# Predictions of a model fitted to DFT (not simulated directly)

ML-DFT (r2SCAN) run on 55SiO₂-45SnO₂ glass (mol%) (remark: a learned potential made the glass) finished: zero-frequency dielectric constant = 7.46
ML-r2SCAN with hybrid band edges run on a-Dy₀.₇La₀.₃O₁.₅/1L WS₂ gate stack (remark: a learned potential made the glass; this method failed a lab check; 4f levels left out) finished: band offset CBM(insulator) − CBM(semiconductor) = 3.17 eV
ML-DFT (r2SCAN) run on YPdAlP₂ (space group No. 119) finished: formation energy = -0.96 eV per atom
ML-r2SCAN with hybrid band edges run on amorphous Si3N4 on InGaP2 (remark: a learned potential made the glass; this method failed a lab check) finished: band offset CBM(insulator) − CBM(semiconductor) = 1.99 eV
ML-DFT (r2SCAN) run on Nd₃TaRh₃Se₇ (space group No. 194) finished: room-temperature resistivity = 194 uOhm cm
ML-r2SCAN+rVV10 with HSE06 band edges run on Co₂CdSiTe₄ (space group No. 121), V_Cd defect (remark: further charges may be stable) finished: acceptor ionization energy (0/-) = 0.19 eV
ML-r2SCAN+rVV10 run on bilayer Fe(OH)2 (remark: this method failed a lab check) finished: reversible work of separation per unit interface area = 0.590 J m-2
ML-DFT (r2SCAN) run on U₃Al₄Si₆ (space group No. 44), (1 3 0) facet finished: specific surface energy = 1.25 J m-2
ML-DFT (r2SCAN) run on KLiP2O6 (space group C2/c), (011) surface finished: specific surface energy = 0.39 J m-2
ML-RPBE run on VO₃Al₂ (space group No. 164), (11-20) facet finished: DFT (RPBE) adsorption energy for N* = -0.95 eV
ML-DFT (r2SCAN) run on BaHfSi₃O₉ (space group No. 84), calculated at 300 K finished: isotopically pure lattice thermal conductivity = 2.81 W m⁻¹ K⁻¹
ML-r2SCAN+rVV10 run on Mg₃AgSb₃ (space group No. 4) finished: mh = 0.41 m0
ML-r2SCAN+rVV10 run on amorphous Nb5Se86Te9 (remark: a learned potential made the glass) finished: ρ = 4.43 g/cm^3
an ML model of a dielectric-dependent hybrid + SOC run on junction between β-Al₁.₂₅In₀.₂₅Ga₀.₅O₃ and β-AlIn₀.₂₅Ga₀.₇₅O₃ (substrate: β-Al₀.₅Ga₁.₅O₃(001)) (remark: this method failed a lab check) finished: band offset CBM(second layer) − CBM(first layer) = -0.13 eV
ML-r2SCAN+rVV10 with HSE06 band edges run on GeSeTe (space group P21/c), Sb on Ge's site (remark: further charges may be stable) finished: (+/0) charge transition level above the VBM = 0.61 eV
ML-DFT (r2SCAN) run on Ca₃RhN₃ (space group No. 63), V_N× defect, nitrogen-rich environment finished: formation enthalpy = 1.07 eV
ML-DFT (r2SCAN) run on a-SiO₂/(La,Te)Ox/a-HfO₂ (La:Te = 75:25 in the interlayer) (remark: a learned potential made the glass; this method failed a lab check; the HfO2 is largely crystalline) finished: threshold voltage shift = -0.617 V
ML-r2SCAN+U run on Ca2Cr2Br5F5 (space group R-3), at 300 K finished: isotopically pure lattice thermal conductivity = 1.30 W m⁻¹ K⁻¹
ML-DFT (r2SCAN) run on AgTlSrO3 (space group P21/m) finished: mh = 2.18 m0
ML-DFT (r2SCAN) run on ZnLaAlO₄ (space group No. 19) finished: ε∞ (r2SCAN) = 3.76
ML-hybrid DFT (HSE06) run on CdSb₂ (space group No. 96) finished: predicted electronic band gap = 1.30 eV
ML-DFT (r2SCAN) run on GdMo₂Si₄ (space group No. 139) finished: intraband plasma frequency = 3.12 eV
ML-DFT (r2SCAN) run on amorphous SiO2/HfO2 with an oxide layer of Be, at 3.6×10¹⁴ cations/cm² (remark: a learned potential made the glass; this method failed a lab check; the HfO2 is largely crystalline) finished: threshold voltage shift = 0.054 V
ML-r2SCAN+rVV10 run on Ba3SbBO3 (space group P63/mmc) finished: mh = 0.82 m0